Machine-learning estimates, not calculations

compound  space group  case  functional  remark  result
ferroelectric orthorhombic hafnia  -  (Mo_Hf–Re_Hf) defect complex  ML-HSE06  shallow levels aren't counted  transition level below conduction band (+1/0) 2.22 eV
α-aluminum oxide  #167  (Vac_O–Feᵢ) defect complex  surrogate HSE06  -  binding energy (positive if they attract) (v_O(-1) + Fe_i(0) → v_O–Fe_i(-1)) 2.06 eV
4H-SiC  P63mc  B on Si's site next to H on Si's site  surrogate HSE06  shallow levels aren't counted  transition level above valence band (-1/-2) 1.2 eV